Estimated by a model fitted to DFT

According to ML-predicted HSE06, a Cu_{Hf}-C_{O} pair in monoclinic hafnium dioxide (remark: shallow levels aren't counted) has a transition level above valence band (+1/0) of 3.27 eV.

According to ML-HSE06, a Mnᵢ-Si_{C} pair in 4H-silicon carbide (remark: shallow levels aren't counted) has a transition level above valence band (+3/+2) of 0.6 eV.

At the estimated HSE06 level, a Zn_{Ga}-W_{Ga} pair in wurtzite gallium(III) nitride shows a binding energy (positive if they attract) (W_Ga(+1) + Zn_Ga(-1) → W_Ga–Zn_Ga(0)) of 0.58 eV.

According to ML-predicted r2SCAN, Si migration by the vacancy mechanism in Al2O3 (C2/m) (θ-phase, on O's site, paired with a vacancy of O, charge -2) has a migration barrier of 4.43 eV.

At the ML-predicted HSE06 level, a Ta_{Ga}-Hf_{Ga} pair in ZB gallium(III) arsenide shows a binding energy (positive if they attract) (Hf_Ga(+1) + Ta_Ga(+1) → Hf_Ga–Ta_Ga(+2)) of -0.18 eV.

According to ML-estimated HSE06, an Y_{Zr}-Ba_{Zr} pair in monoclinic zirconium oxide has a binding energy (positive if they attract) (Ba_Zr(0) + Y_Zr(-1) → Ba_Zr–Y_Zr(-1)) of 0.31 eV.

According to ML-predicted HSE06, a Si_{Ga}-Ca_{Ga} pair in beta-gallia has a binding energy (positive if they attract) (Fermi level at mid-gap) of 0.56 eV.

At the ML-HSE06 level, a Sc_{Zn}-Ga_{Zn} pair in zincblende zinc(II) sulfide (remark: shallow levels aren't counted) shows a transition level below conduction band (+2/0) of 0.76 eV.

At the ML-predicted HSE06 level, a K_{Mo}-Ag_{Mo} pair in 2H-molybdenum(IV) sulfide (remark: shallow levels aren't counted) shows a transition level above valence band (-2/-3) of 1.26 eV.

According to estimated HSE06, a Beᵢ-Ge_{In} pair in zincblende indium(III) phosphide (F4̄3m) (remark: shallow levels aren't counted) has a transition level above valence band (+3/+1) of 0.78 eV.

At the surrogate HSE06 level, a Ta_{Ca}-Al_{Ca} pair in fluorite calcium fluoride (remark: shallow levels aren't counted) shows a transition level above valence band (-2/-3) of 9.39 eV.